At the ML-HSE level, ZnBeO2 [Pca21, #29] shows a predicted Eg of 4.68 eV.
According to ML-HSE, K2PaU2S6 [P-1, #2] has a predicted Eg of 0.74 eV.
According to ML-HSE, BiSr2PaO6 [R3, #146] has a predicted Eg of 4.26 eV.
According to an ML model of an optimally tuned hybrid with spin-orbit coupling, NaBaB3O6 [C2221, #20] has a predicted Eg of 8.21 eV.
According to ML-HSE, CsTl2NbS4 [P-42m, #111] has a predicted Eg of 3.05 eV.
According to ML-G0W0 with spin-orbit coupling, Cu2ZnSiTe2Se2 [C2, #5] has a predicted Eg of 1.14 eV.
At the ML-HSE level, C11H10Br2O3 [P21] shows a predicted Eg of 4.27 eV.
According to ML-HSE, Rh6VO4(AsO4)5 [Amm2, #38] has a predicted Eg of 2.45 eV.
At the ML-HSE level, UO3 [P21/m, #11] shows a predicted Eg of 3.50 eV.
According to ML-HSE, AgCuZnGeTeS3 [P1] has a predicted Eg of 1.53 eV.
According to ML-DD-r2SCANH with spin-orbit coupling, Al2GeS [I-42d, #122] has a predicted Eg of 1.95 eV.
According to ML-HSE, Te2W7Se22S5 [P-3] has a predicted Eg of 1.13 eV.
At the ML-HSE level, NaLiCuP [Pmn21, #31] shows a predicted Eg of 1.11 eV.
At the ML-HSE level, Y6RuO12 [P2/c] shows a predicted Eg of 1.27 eV.
At the ML-DD-r2SCANH with spin-orbit coupling level, SrIn2Te2Se2 [F222, #22] shows a predicted Eg of 2.31 eV.
At the ML-GW (G0W0 from r2SCAN) level, Li4TaNb3O12 [R3, #146] shows a predicted Eg of 5.44 eV.